Estimated by a model fitted to DFT

At the surrogate HSE06 level, Mo on Ga's site next to interstitial Cl in β-Ga2O3 (remark: shallow levels aren't counted) shows a ε(+3/+2) − E_V of 1.49 eV.
According to estimated HSE06, the nearest-neighbour pair of the Cr_Si substitutional defect and Ga occupying one Si site in diamond cubic Si (Fd-3m) (remark: shallow levels aren't counted) has a transition level above valence band (+1/0) of 0.62 eV.
At the ML-predicted HSE06 level, a complex of a chlorine atom occupying a germanium site and a Fe_i interstitial in germanium (remark: shallow levels aren't counted) shows a +1/0 level relative to the VBM of 0.46 eV.
At the ML-estimated HSE06 level, As on N's site next to Ti on Al's site in wurtzite AlN (P63mc) (remark: shallow levels aren't counted) shows a ε(+1/0) referenced to the valence band edge of 3.54 eV.
According to estimated HSE06, fluorine replacing an oxygen atom paired with a cobalt atom at an interstitial site in anatase TiO2 (remark: shallow levels aren't counted) has a +4/+3 thermodynamic level (from VBM) of 1.35 eV.
According to ML-HSE06, the nearest-neighbour pair of interstitial Cr and an extra C atom between lattice sites in beta-Si3N4 (remark: shallow levels aren't counted) has a E(+1/0) − E_VBM of 2.63 eV.
At the ML-predicted HSE06 level, Zn on C's site next to interstitial F in 4H-SiC (remark: shallow levels aren't counted) shows a transition level above valence band (-2/-3) of 2.55 eV.
At the ML-HSE06 level, W on Ga's site next to Zr on Ga's site in crystalline InGaZnO4, with Ga and Zn ordered in rows (remark: shallow levels aren't counted) shows a transition level above valence band (+3/+2) of 2.25 eV.
At the ML-estimated HSE06 level, a complex of an extra, interstitial Cl atom and a Na atom at an interstitial site in alpha-quartz GeO2 (P3121) (remark: shallow levels aren't counted) shows a transition level above valence band (+2/+1) of 2.53 eV.
At the ML-HSE06 level, Nb occupying one Zn site next to one In atom in place of a host Zn atom in cubic ZnSe (remark: shallow levels aren't counted) shows a +1/0 thermodynamic level (from VBM) of 2.01 eV.
According to ML-HSE06, an extra Cr atom between lattice sites as a nearest neighbour of Sr at a site normally held by Ga in alpha-GaN (remark: shallow levels aren't counted) has a E(+1/0) − E_VBM of 2.26 eV.
At the estimated HSE06 level, In replacing an Al atom beside F in place of one O atom in α-Al2O3 (remark: shallow levels aren't counted) shows a transition level above valence band (+1/-1) of 6.59 eV.
At the estimated HSE06 level, a Fe atom occupying a Zr site paired with Re in place of one Zr atom in zircon (ZrSiO4) (remark: shallow levels aren't counted) shows a transition level above valence band (0/-1) of 3.95 eV.
At the surrogate HSE06 level, the Ni_i defect as a nearest neighbour of one Hf atom in place of a host Zr atom in monoclinic ZrO2 (P21/c) (remark: shallow levels aren't counted) shows a transition level above valence band (+1/0) of 3.19 eV.
At the ML-predicted HSE06 level, the Na_Si-Y_Si pair in α-quartz SiO2 (remark: shallow levels aren't counted) shows a -1/-2 level, VBM-referenced of 3.1 eV.
At the surrogate HSE06 level, As substituting for In in the first coordination shell of Cu at a site normally held by In in zinc-blende InP (F-43m) (remark: shallow levels aren't counted) shows a thermodynamic +1/0 level above the valence band of 0.08 eV.